Approximate values from a learned model for possibly hypothetical materials (not calculations).

KTa0.5Sb0.5O3/SrTiO3 on Ba0.5Sr0.5TiO3(001) by an ML model of a dielectric-dependent hybrid with spin–orbit coupling (remark: this method failed a lab check) → electron barrier from the first layer into the second -0.98 eV
β-Al0.75Ga1.25O3/β-Al1.5In0.5O3 on β-Ga2O3(001) by an ML model of a dielectric-dependent hybrid with spin–orbit coupling (remark: this method failed a lab check) → electron barrier from the first layer into the second 0.18 eV
β-Ga2O3/β-(InxGa1−x)2O3 (x = 0.25) heterojunction, strained to β-Ga2O3 (010) by an ML model of a dielectric-dependent hybrid with spin–orbit coupling (remark: this method failed a lab check) → electron barrier from the first layer into the second -0.51 eV
SrZrO3/KTaO3 on SrTiO3(001) by an ML model of a dielectric-dependent hybrid with spin–orbit coupling (remark: this method failed a lab check) → electron barrier from the first layer into the second -1.94 eV
LaAl0.5Y0.5O3/SrZr0.75Sn0.25O3 on SrZr0.75Sn0.25O3(001) by an ML model of a dielectric-dependent hybrid with spin–orbit coupling (remark: this method failed a lab check) → electron barrier from the first layer into the second -0.88 eV
LaInO3/LaInxLu1−xO3 (x = 0.25) heterojunction, strained to PbZr0.75Sn0.25O3 (001) by an ML model of a dielectric-dependent hybrid with spin–orbit coupling (remark: this method failed a lab check) → electron barrier from the first layer into the second 1.44 eV
β-(AlxGa1−x)2O3 (x = 0.375)/β-Al0.75In0.5Ga0.75O3 heterojunction, strained to β-Ga2O3 (001) by an ML model of a dielectric-dependent hybrid with spin–orbit coupling (remark: this method failed a lab check) → electron barrier from the first layer into the second -0.57 eV
β-Al0.25In0.25Ga1.5O3/β-Al1.25In0.5Ga0.25O3 heterojunction, strained to β-Al0.25Ga1.75O3 (001) by an ML model of a dielectric-dependent hybrid with spin–orbit coupling (remark: this method failed a lab check) → electron barrier from the first layer into the second 0.41 eV
PbTiO3/K0.5Ag0.5Nb0.75Sb0.25O3 heterojunction, strained to Ba0.5Pb0.5Hf0.75Ti0.25O3 (001) by an ML model of a dielectric-dependent hybrid with spin–orbit coupling (remark: this method failed a lab check) → electron barrier from the first layer into the second -0.30 eV
SrxPb1−xTiO3 (x = 0.5)/KTaxNb1−xO3 (x = 0.5) heterojunction, strained to SrTiO3 (001) by an ML model of a dielectric-dependent hybrid with spin–orbit coupling (remark: this method failed a lab check) → electron barrier from the first layer into the second -0.40 eV
β-Al0.5In0.25Ga1.25O3/β-AlInxGa1−xO3 (x = 0.25) heterojunction, strained to β-Al0.5Ga1.5O3 (−201) by an ML model of a dielectric-dependent hybrid with spin–orbit coupling (remark: this method failed a lab check) → electron barrier from the first layer into the second 0.37 eV
SrHfO3/BiInO3 heterojunction, strained to LaScO3 (001) by an ML model of a dielectric-dependent hybrid with spin–orbit coupling (remark: this method failed a lab check) → electron barrier from the first layer into the second -1.68 eV
YScO3/CaZrxTi1−xO3 (x = 0.75) heterojunction, strained to LaAlO3 (001) by an ML model of a dielectric-dependent hybrid with spin–orbit coupling (remark: this method failed a lab check) → electron barrier from the first layer into the second -2.04 eV
PbHf0.25Sn0.75O3/KNbO3 on CaZr0.5Hf0.5O3(001) by an ML model of a dielectric-dependent hybrid with spin–orbit coupling (remark: this method failed a lab check) → electron barrier from the first layer into the second -1.04 eV
PbTiO3/Ba0.5Pb0.5TiO3 on LSAT(001) by an ML model of a dielectric-dependent hybrid with spin–orbit coupling (remark: this method failed a lab check) → electron barrier from the first layer into the second -0.08 eV
β-AlxIn1−xGaO3 (x = 0.75)/β-Al1.5In0.25Ga0.25O3 heterojunction, strained to β-Al0.5In0.5GaO3 (010) by an ML model of a dielectric-dependent hybrid with spin–orbit coupling (remark: this method failed a lab check) → electron barrier from the first layer into the second 0.42 eV
SrHf0.25Sn0.75O3/PbHfO3 on NaNbO3(001) by an ML model of a dielectric-dependent hybrid with spin–orbit coupling (remark: this method failed a lab check) → electron barrier from the first layer into the second -1.16 eV
PbSnO3/BaTiO3 heterojunction, strained to LaScO3 (001) by an ML model of a dielectric-dependent hybrid with spin–orbit coupling (remark: this method failed a lab check) → electron barrier from the first layer into the second -0.19 eV
La0.5Y0.5InO3/SrHf0.5Sn0.5O3 on PbSn0.5Ti0.5O3(001) by an ML model of a dielectric-dependent hybrid with spin–orbit coupling (remark: this method failed a lab check) → electron barrier from the first layer into the second 1.21 eV
AgNbO3/KTaxNb1−xO3 (x = 0.25) heterojunction, strained to LaSc0.5Lu0.5O3 (001) by an ML model of a dielectric-dependent hybrid with spin–orbit coupling (remark: this method failed a lab check) → electron barrier from the first layer into the second 0.10 eV
β-Al0.25In0.5Sc1.25O3/β-Al0.5Ga1.5O3 on β-AlIn0.5Ga0.5O3(001) by an ML model of a dielectric-dependent hybrid with spin–orbit coupling (remark: this method failed a lab check) → electron barrier from the first layer into the second -0.73 eV
NaSbO3/LaScO3 heterojunction, strained to BaSn0.5Ge0.5O3 (001) by an ML model of a dielectric-dependent hybrid with spin–orbit coupling (remark: this method failed a lab check) → electron barrier from the first layer into the second 3.73 eV
SrZrxHf1−xO3 (x = 0.5)/BaSnxTi1−xO3 (x = 0.25) heterojunction, strained to KTaO3 (001) by an ML model of a dielectric-dependent hybrid with spin–orbit coupling (remark: this method failed a lab check) → electron barrier from the first layer into the second -2.12 eV
β-Al1.5In0.5O3/β-AlIn0.25Ga0.75O3 on β-Al1.5Ga0.5O3(−201) by an ML model of a dielectric-dependent hybrid with spin–orbit coupling (remark: this method failed a lab check) → electron barrier from the first layer into the second -0.31 eV
KTaO3/SrSn0.5Ge0.5O3 on PrScO3(001) by an ML model of a dielectric-dependent hybrid with spin–orbit coupling (remark: this method failed a lab check) → electron barrier from the first layer into the second -0.46 eV
BaTiO3/Sr0.5Pb0.5Zr0.25Sn0.75O3 on BaHf0.25Ti0.75O3(001) by an ML model of a dielectric-dependent hybrid with spin–orbit coupling (remark: this method failed a lab check) → electron barrier from the first layer into the second 1.42 eV
β-(AlxGa1−x)2O3 (x = 0.125)/β-AlxIn1−xGaO3 (x = 0.5) heterojunction, strained to β-Ga2O3 (010) by an ML model of a dielectric-dependent hybrid with spin–orbit coupling (remark: this method failed a lab check) → electron barrier from the first layer into the second -0.36 eV
CaZrxSn1−xO3 (x = 0.75)/BaHfxTi1−xO3 (x = 0.25) heterojunction, strained to NaTaO3 (001) by an ML model of a dielectric-dependent hybrid with spin–orbit coupling (remark: this method failed a lab check) → electron barrier from the first layer into the second -2.59 eV
CaHfxSn1−xO3 (x = 0.75)/CaHfxSn1−xO3 (x = 0.5) heterojunction, strained to NdScO3 (001) by an ML model of a dielectric-dependent hybrid with spin–orbit coupling (remark: this method failed a lab check) → electron barrier from the first layer into the second -0.07 eV
SrGeO3/BaTixGe1−xO3 (x = 0.25) heterojunction, strained to PbTiO3 (001) by an ML model of a dielectric-dependent hybrid with spin–orbit coupling (remark: this method failed a lab check) → electron barrier from the first layer into the second 1.27 eV
NaTaO3/Ba0.5Sr0.5TiO3 on GdScO3(001) by an ML model of a dielectric-dependent hybrid with spin–orbit coupling (remark: this method failed a lab check) → electron barrier from the first layer into the second -0.44 eV
β-AlGaO3/β-AlInxGa1−xO3 (x = 0.5) heterojunction, strained to β-Al0.25Ga1.75O3 (001) by an ML model of a dielectric-dependent hybrid with spin–orbit coupling (remark: this method failed a lab check) → electron barrier from the first layer into the second -0.81 eV